All results below come from a machine-learned surrogate that estimates what the named method would give; none is a calculation or measurement. Some random noise has been added.

The surrogate HSE06 functional places the capture energy (drop in energy on adding one neutral interstitial to the neutral cluster) for the vacancy-dopant cluster BeV in germanium with the Ni interstitial attached at about 2.9 eV.
The pair stabilization energy (energy saved by combining two neutral defects into a neutral complex) that surrogate HSE06 assigns to a pair of adjacent defects in Si (Fd-3m) comprising one Zn atom in an interstitial position and the Ni interstitial is about 1.0 eV.
When interstitial Fe at the junction of TaV2 (relaxed from COD 1527465) and Si(110) (remark: an idealized interface) is treated with surrogate r2SCAN, the bulk-to-interface segregation energy is -2.5 eV.
If surrogate r2SCAN is used for Cu(111) in contact with Nb2C(01-11) (anti-CdI2 structure) across an interface containing 11.3 atoms/nm² of H (remark: not checked against measurements), the resulting relaxed work of separation (cost per unit area of detaching the film, with the impurity on the more favourable face) is about 2.1 J/m².
Estimated defect-defect binding energy for an extra Mo atom between lattice sites as a nearest neighbour of substitutional Ti in Si (Fd-3m) (remark: all defects neutral) (surrogate HSE06): 1.9 eV.
Note that the surrogate r2SCAN relaxed separation energy per unit area for Ir(111) bonded to Ti-ended Ti2AlN(0001) (211 MAX structure) with S at a coverage of 0.78 ML in between (remark: not checked against measurements) is 0.7 J/m².
Note on the SrSi (relaxed from COD 1538529)/Ge(001) interface with interstitial Ni (remark: an idealized interface): interfacial segregation energy (energy at the preferred interface site, taking the semiconductor interior as zero) with surrogate r2SCAN is about -2.2 eV.
The relaxed work of separation obtained with surrogate r2SCAN for a film of Au(001) on MnP-type IrSi(011) with 6.8 H atoms per square nanometre at the interface (remark: not checked against measurements) is about 1.26 J/m2.
For a system consisting of the Mn_i defect as a nearest neighbour of Ta occupying one W site in bulk 2H-WSe2, the surrogate HSE06 binding energy (separated minus paired, all defects neutral) is about 1.62 eV.
In the surrogate r2SCAN description of an interstitial Na atom at the interface of Si(001) with an overlayer of AuAl2 (remark: an idealized interface), the bulk-to-interface segregation energy is -0.9 eV.
The surrogate HSE06 value of the neutral-pair binding energy (positive when the pair is more stable than its separate neutral parts) for O on the Ge sublattice paired with substitutional As on the Ge site at nearest-neighbour distance in SiGe (F-43m) is about 0.4 eV.
[surrogate HSE06] The defect-pair binding energy (all species neutral, positive for attraction) for a defect pair in LaAlO3 (R-3c) with an interstitial Nb atom next to Fe at an interstitial site is 1.36 eV.
Within surrogate r2SCAN+rVV10, the interfacial work of separation (both surfaces relaxed, impurity retained by the one that binds it more strongly) for Pd(001) on rutile-type RuO2(100) with a sheet density of 3.6e14 O atoms per cm² where the two meet (remark: this method has passed no lab check, and failed one on pairs that react) comes to 2.04 J/m².
The dopant segregation energy for Co at an interstitial site sitting between the BaGe6 (relaxed from COD 4341768) film and the Si(001) surface (remark: an idealized interface), according to surrogate r2SCAN, is -1.6 eV.
Here the binding energy (separated minus paired, all defects neutral) for interstitial Sc and an extra vanadium atom between lattice sites in adjacent positions in the C (Fd-3m) lattice is given by surrogate HSE06 as 5.6 eV.
